Machine-learning estimates, not calculations

1. Sb(0001) on LiYF4(112) (scheelite structure): estimated r2SCAN+rVV10 (remark: this method failed a lab check: a work of adhesion's change between two substrates) W_sep 0.23 J m⁻²
2. Cmcm ZrSi₂(010) on a P6̄m2 NbN(101̄2) substrate: estimated r2SCAN+rVV10 W_sep 4.2 J m⁻²
3. Pm-3m TbZn(111) on Im-3m Cs(111): estimated r2SCAN+rVV10 W_sep 0.84 J m⁻²
4. Zr(0001)/TiAl-terminated Ti₃AlC(001) (antiperovskite structure) interface: estimated r2SCAN+rVV10 (remark: this method has passed no lab check, and failed one on pairs that react) W_sep 3.52 J m⁻²
5. P63/mmc Hf(10-10) on P42/mnm MoO2(001): estimated r2SCAN+rVV10 W_sep 4.32 J m⁻²
6. Fm3̄m ScSb(100) on a P6̄2m SrP(101̄0) substrate: estimated r2SCAN+rVV10 (remark: this method failed a lab check: work of separation) W_sep 1.09 J m⁻²
7. P6/mmm ScB₂(0001) on a Fm3̄m Li₂Te(111) substrate: estimated r2SCAN+rVV10 (remark: this method failed a lab check: work of separation) W_sep 0.96 J m⁻²
8. P6/mmm NbAu₂(101̄0) on a Pm3̄m Po(100) substrate: estimated r2SCAN+rVV10 W_sep 2.38 J m⁻²
9. P6₃/mmc Zr₃Al₃C₅(0001) on a R3̄c InF₃(0001) substrate: estimated r2SCAN+rVV10 (remark: this method failed a lab check: work of separation) W_sep 2.79 J m⁻²
10. F4̄3m ScPdSb(110) on an I4̄2d CuGaSe₂(110) substrate: estimated r2SCAN+rVV10 W_sep 1.16 J m⁻²
11. P63mc MoN(10-10) on I4/mcm AgAuF4(100): estimated r2SCAN+rVV10 (remark: this method failed a lab check: work of separation) W_sep 3.32 J m⁻²
12. Pnma NiSi(001) on R-3m RbLuO2(10-14): estimated r2SCAN+rVV10 (remark: this method failed a lab check: work of separation) W_sep 1.19 J m⁻²
13. Pmc2₁ AlGaN₂(100) [wurtzite (11-20)] on an I4/mmm Ba₂ZrO₄(110) substrate: estimated r2SCAN+rVV10 W_sep 2.01 J m⁻²
14. Ccce AuSn₄(010) on a Fm3̄m LaSb(100) substrate: estimated r2SCAN+rVV10 W_sep 0.97 J m⁻²
15. Imma BaAg₂(011) on an I4/mcm W₂B(101) substrate: estimated r2SCAN+rVV10 W_sep 2.06 J m⁻²
16. Fm-3m PtIn2(110) on F-43m CdTe(110): estimated r2SCAN+rVV10 (remark: this method failed a lab check: work of separation) W_sep 0.99 J m⁻²